Estimates, from a fitted model

For each compound: ML-estimated ΔH_f [eV/atom]; ML-estimated Debye temperature θ_D [K]; ML-estimated highest phonon frequency [cm⁻¹]
Rb4LaS2Cl15 is -1.46 160 406
NbCo3I9Br5 is -0.49 116 274
InSI is -0.67 149 339
EuSiS3 is -1.59 271 551
LiH8N3 is -0.33 487 3826
BaCe2O3 is -3.16 329 343
Yb3Pb5 is -0.56 138 140
BaHf0.91Y0.09O2.975 is -3.73 471 696
BaZn(CO3)2 is -2.12 363 1443
I8O15 is -0.29 222 806
CrCuGe2O8 is -1.59 369 1013
RbTbO2 [No. 62] is -2.99 347 478
Tm0.96S0.1Te0.9 is -1.60 187 221
CaAu2F8 is -1.95 187 618
AlIn3 is -0.01 146 178
EuBr3 is -2.03 149 183
IO is -0.22 148 657
Ga3Pd is -0.41 301 236
Ba3Al2S6 is -2.04 240 492
PbTa3 is 0.02 185 176
ScAg3F6 is -2.36 209 528
Ba4BPb3F23 is -3.03 227 746
Bi5O15Ta3 is -2.12 307 895
AlBNb is -0.60 643 689
Ba3Fe4O9 is -2.32 354 744
MnSi3 is -0.22 729 480
Ta0.15V0.85S1.043 is -1.12 424 402
InC2 is 0.47 314 1485
LiAl2 is -0.11 482 370
Cs3ErF6 [Fm-3m] is -3.54 183 409
Ti23B6 is -0.33 514 572
In1.97Cu2.03 [No. 221] is -0.05 235 182